Machine-learning estimates for possibly hypothetical materials (not first-principles results).

amorphous Hf55Mg45 oxynitride with 37% N | ML-r²SCAN+rVV10 (remark: a learned potential made the glass) | ρ: 7.4 g cm⁻³
a-Zr-La-Y-O (cation ratio Zr:La:Y = 40:37:23) | ML-r²SCAN+rVV10 (remark: a learned potential made the glass) | ρ: 5.7 g cm⁻³
a-P21.8Ca14.2Ba4.5O32.2N27.4 | ML-r²SCAN+rVV10 (remark: a learned potential made the glass) | ρ: 3.4 g cm⁻³
amorphous In85As15 oxide | ML-r²SCAN+rVV10 (remark: a learned potential made the glass) | ρ: 6.5 g cm⁻³
amorphous Hf-doped Y2O3 (19 cation % Hf) | ML-r²SCAN+rVV10 (remark: a learned potential made the glass) | ρ: 6.0 g cm⁻³
amorphous cobalt-iron-aluminum-nickel alloy (61 at.% Co, 19 at.% Fe, 16 at.% Al and 4 at.% Ni) | ML-r²SCAN (remark: a learned potential made the glass) | ρ: 7.6 g cm⁻³
a-ITZO (Zn:Sn:In = 52:29:19) | ML-r²SCAN+rVV10 (remark: a learned potential made the glass) | ρ: 6.3 g cm⁻³
amorphous Sn56Ga29Sb15 oxide | ML-r²SCAN+rVV10 (remark: a learned potential made the glass) | ρ: 6.2 g cm⁻³
a-In-Ga-Zn-Sn-O (cation ratio In:Ga:Zn:Sn = 41:37:16:6) | ML-r²SCAN+rVV10 (remark: a learned potential made the glass) | ρ: 6.1 g cm⁻³
amorphous As51Ti49 oxide | ML-r²SCAN+rVV10 (remark: a learned potential made the glass) | ρ: 3.9 g cm⁻³
amorphous silicon-tellurium-selenium (27 at.% Si, 32 at.% Te and 41 at.% Se) | ML-r²SCAN+rVV10 (remark: a learned potential made the glass) | ρ: 3.9 g cm⁻³
amorphous Si85Sr15 oxynitride with 50% N | ML-r²SCAN+rVV10 (remark: a learned potential made the glass) | ρ: 3.0 g cm⁻³
amorphous indium-germanium-tellurium-sulfur (22 at.% In, 49 at.% Ge, 9 at.% Te and 20 at.% S) | ML-r²SCAN+rVV10 (remark: a learned potential made the glass) | ρ: 5.2 g cm⁻³
amorphous Hf74B26 oxide | ML-r²SCAN+rVV10 (remark: a learned potential made the glass) | ρ: 8.0 g cm⁻³
a-Si-B-Sr-O (cation ratio Si:B:Sr = 62:31:7) | ML-r²SCAN+rVV10 (remark: a learned potential made the glass) | ρ: 2.3 g cm⁻³
amorphous Si64B22Al14 oxynitride with 20% N | ML-r²SCAN+rVV10 (remark: a learned potential made the glass) | ρ: 2.4 g cm⁻³
amorphous germanium-antimony-tellurium (5 at.% Ge, 36 at.% Sb and 59 at.% Te) | ML-r²SCAN+rVV10 (remark: a learned potential made the glass) | ρ: 5.8 g cm⁻³
a-Si27Ba16.6O28.2N28.2 | ML-r²SCAN+rVV10 (remark: a learned potential made the glass) | ρ: 4.1 g cm⁻³
amorphous silver-germanium-arsenic-sulfur (33 at.% Ag, 12 at.% Ge, 38 at.% As and 17 at.% S) | ML-r²SCAN+rVV10 (remark: a learned potential made the glass) | ρ: 6.1 g cm⁻³
a-IGTO (Sn:In:Ga = 37:33:30) | ML-r²SCAN+rVV10 (remark: a learned potential made the glass) | ρ: 6.4 g cm⁻³
amorphous Sn-doped Nb2O5 (12 cation % Sn) | ML-r²SCAN+rVV10 (remark: a learned potential made the glass) | ρ: 4.4 g cm⁻³
amorphous hafnium-tellurium (15 at.% Hf and 85 at.% Te) | ML-r²SCAN+rVV10 (remark: a learned potential made the glass) | ρ: 6.2 g cm⁻³
a-Hf23.6Si7.4Ti4.4Al1.5O43.6N19.6 | ML-r²SCAN+rVV10 (remark: a learned potential made the glass) | ρ: 7.7 g cm⁻³
amorphous silicon-phosphorus-selenium (72 at.% Si, 3 at.% P and 25 at.% Se) | ML-r²SCAN+rVV10 (remark: a learned potential made the glass) | ρ: 3.2 g cm⁻³
amorphous tin-selenium-sulfur (12 at.% Sn, 61 at.% Se and 27 at.% S) | ML-r²SCAN+rVV10 (remark: a learned potential made the glass) | ρ: 3.9 g cm⁻³
amorphous zirconium-cobalt-phosphorus (18 at.% Zr, 16 at.% Co and 66 at.% P) | ML-r²SCAN (remark: a learned potential made the glass) | ρ: 5.0 g cm⁻³
a-Si23.8Al8.3B4O60.1N3.8 | ML-r²SCAN+rVV10 (remark: a learned potential made the glass) | ρ: 2.3 g cm⁻³
amorphous arsenic-antimony-selenium (20 at.% As, 56 at.% Sb and 24 at.% Se) | ML-r²SCAN+rVV10 (remark: a learned potential made the glass) | ρ: 5.7 g cm⁻³
a-Si-Al-Ti-O (cation ratio Si:Al:Ti = 40:34:26) | ML-r²SCAN+rVV10 (remark: a learned potential made the glass) | ρ: 2.8 g cm⁻³
a-Sn-Zr-Si-Ga-O (cation ratio Sn:Zr:Si:Ga = 60:17:13:10) | ML-r²SCAN+rVV10 (remark: a learned potential made the glass) | ρ: 5.7 g cm⁻³
amorphous Ta58Co28Sn14 oxide | ML-r²SCAN+rVV10 (remark: a learned potential made the glass) | ρ: 7.2 g cm⁻³
amorphous Co60B25Al15 | ML-r²SCAN (remark: a learned potential made the glass) | ρ: 7.1 g cm⁻³